Within ML-r2SCAN+rVV10, tetragonal copper cadmium germanium selenide (001) with a cubic silver (100) overlayer (remark: this method failed a lab check) is found to have a work of separation of 0.99 J/m². Within ML-r2SCAN+rVV10 with HSE06 band edges, monolayer α-In2Se3 (tetrahedral In down) on Sc(0001) (remark: this method failed a lab check) is found to have an electron barrier of 0.42 eV. Within ML-r2SCAN+rVV10 with HSE06 band edges, the monolayer gallium telluride/rhenium (0001) interface (remark: this method failed a lab check) is found to have an electron barrier of 0.56 eV. Within ML-rev-vdW-DF2, an orthorhombic Ta<sub>3</sub>Mo<sub>2</sub>S<sub>9</sub>(100) slab [Fmm2] is found to have a surface energy of 0.25 J/m2. an orthorhombic MgIrSi(121) slab [Pnma] was studied in ML-DFT-r2SCAN, where its surface energy equals 1.54 J/m2. Antisite O on the Cd sublattice in monoclinic Mg<sub>3</sub>Cd<sub>2</sub>O<sub>5</sub> [P2<sub>1</sub>/m] (under the most favorable growth conditions for the defect) was studied in ML-r2SCAN with HSE06 band edges (remark: further charges may be stable), where its formation energy with Fermi level in mid gap equals 2.97 eV. The (11-1) surface of Ac2MnCo7B6Rh2 [P21/c] was studied in ML-DFT-r2SCAN, where its work function equals 3.50 eV. A neutral C vacancy in monoclinic SrAlC<sub>2</sub> [C2/m] (C-rich) was studied in ML-DFT-r2SCAN, where its defect formation energy equals 1.93 eV.